* non-crystalline germanium-antimony-sulfur (12 at.% Ge, 29 at.% Sb and 59 at.% S): an ML model of a learned potential ρ_mass 3.66 g/cm3
* sulfur in aluminum at 800 K: ML-r2SCAN grain boundary segregation free energy -1.03 eV
* CuAl3As2Te2 (space group P-4m2): ML-r2SCAN bulk modulus K 65 GPa
* non-crystalline Ta₁₈.₈Ga₁₀.₅Zr₂.₆O₆₈.₁: ML-r2SCAN+rVV10 (remark: a learned potential made the glass) Young's modulus E 93 GPa
* paraelectric hexagonal GaYO₃: ML-r2SCAN ε∞ (r2SCAN) 3.88
* Zr₄YN₆ (space group No. 12), neutral Y vacancy defect, Y-rich: ML-r2SCAN formation energy E_f 4.32 eV
* CeSc2MgN (space group Cmcm), (130) surface: ML-r2SCAN E_vac − EF 3.09 eV
* MoNb₃Se₈ (space group No. 160): ML-r2SCAN+rVV10 plasma energy 1.41 eV